# Machine-learning estimates

1. potassium cadmium zinc oxide K2CdZn2O4 (space group C2/m): ML-HSE06 hybrid DFT predicted electronic band gap 2.67 eV
2. VNi2Ga on ZnO(0001): ML-r2SCAN with HSE06 band edges (remark: this method failed a lab check) φBn -0.62 eV
3. Im-3m W(111) on Pn-3m Ag2O(110): ML-r2SCAN+rVV10 (remark: this method failed a lab check) work of separation per unit area 4.79 J/m2
4. CaSiN2 (space group I-42d), neutral Vac(N), N-rich: ML-r2SCAN meta-GGA E_f 5.11 eV